La<sub>2</sub>Ni<sub>3</sub>/InP(110) Schottky junction
functional: ML-DFT-r2SCAN
interface energy: -2.10 J m⁻²

AuCu<sub>3</sub>/GaSb(100) Schottky junction
functional: ML-DFT-r2SCAN
interface energy: 0.75 J m⁻²

Cr3Ge on AlGaAs2(001)
functional: ML-DFT-r2SCAN
interface energy: 1.81 J m⁻²

Hf/c-BN(110) Schottky junction
functional: ML-DFT-r2SCAN
interface energy: 1.33 J m⁻²

V2C on c-BN(001)
functional: ML-DFT-r2SCAN
interface energy: 4.02 J m⁻²

RuB<sub>2</sub>/AlSb(110) Schottky junction
functional: ML-DFT-r2SCAN
interface energy: 1.03 J m⁻²

Ti<sub>3</sub>SiC<sub>2</sub>/Ge(110) Schottky junction
functional: ML-DFT-r2SCAN
interface energy: -0.63 J m⁻²

ZrNi<sub>3</sub>/InGaP<sub>2</sub>(001) Schottky junction
functional: ML-DFT-r2SCAN
interface energy: 0.22 J m⁻²

Mo<sub>3</sub>Si/AlGaN<sub>2</sub>(000-1) Schottky junction
functional: ML-DFT-r2SCAN
interface energy: 1.69 J m⁻²

ZrPd3 on Cd2SeTe(001)
functional: ML-DFT-r2SCAN
interface energy: 0.91 J m⁻²

ZrIr<sub>3</sub>/3C-SiC(110) Schottky junction
functional: ML-DFT-r2SCAN
interface energy: 1.94 J m⁻²

ZrB<sub>12</sub>/Si(100) Schottky junction, with segregated W
functional: ML-DFT-r2SCAN
interface energy: 1.17 J m⁻²

Ni2B on InP(001)
functional: ML-DFT-r2SCAN
interface energy: 0.96 J m⁻²

ZrCr<sub>2</sub>/AlGaAs<sub>2</sub>(110) Schottky junction
functional: ML-DFT-r2SCAN
interface energy: 0.13 J m⁻²

YPt<sub>2</sub>/AlP(110) Schottky junction
functional: ML-DFT-r2SCAN
interface energy: 0.51 J m⁻²

Mg<sub>2</sub>Cu/Ge(110) Schottky junction
functional: ML-DFT-r2SCAN
interface energy: 0.46 J m⁻²

Pd3P on GaN(0001)
functional: ML-DFT-r2SCAN
interface energy: 1.32 J m⁻²

Mo2S3 on GaP(001)
functional: ML-DFT-r2SCAN
interface energy: 0.72 J m⁻²

Ni<sub>2</sub>B/β-Ga<sub>2</sub>O<sub>3</sub>(001) Schottky junction
functional: ML-DFT-r2SCAN
interface energy: 1.86 J m⁻²

Sr/AlGaN<sub>2</sub>(0001) Schottky junction
functional: ML-DFT-r2SCAN
interface energy: 0.56 J m⁻²

MoIr on AlGaSb2(001)
functional: ML-DFT-r2SCAN
interface energy: 0.83 J m⁻²

Pd3Sn on Ge(111)
functional: ML-DFT-r2SCAN
interface energy: 0.18 J m⁻²

Zr/β-Ga<sub>2</sub>O<sub>3</sub>(001) Schottky junction
functional: ML-DFT-r2SCAN
interface energy: -5.11 J m⁻²

TiFe/CdZnTe<sub>2</sub>(001) Schottky junction
functional: ML-DFT-r2SCAN
interface energy: 0.95 J m⁻²

BaSi<sub>6</sub>/ZnTe(110) Schottky junction
functional: ML-DFT-r2SCAN
interface energy: -0.62 J m⁻²

PdH on InAlP2(110)
functional: ML-DFT-r2SCAN
interface energy: -0.34 J m⁻²

VRh/InGaAs<sub>2</sub>(001) Schottky junction
functional: ML-DFT-r2SCAN
interface energy: 0.51 J m⁻²

Ti<sub>3</sub>Rh<sub>5</sub>/ZnSe(001) Schottky junction
functional: ML-DFT-r2SCAN
interface energy: 0.98 J m⁻²

Pd5B2 on ZnTe(001)
functional: ML-DFT-r2SCAN
interface energy: 0.72 J m⁻²

NiSi<sub>2</sub>/ZnO(000-1) Schottky junction
functional: ML-DFT-r2SCAN
interface energy: -1.37 J m⁻²

RhGe/GaN(0001) Schottky junction
functional: ML-DFT-r2SCAN
interface energy: 1.69 J m⁻²

OsB<sub>2</sub>/H-terminated diamond(100) Schottky junction
functional: ML-DFT-r2SCAN
interface energy: 2.75 J m⁻²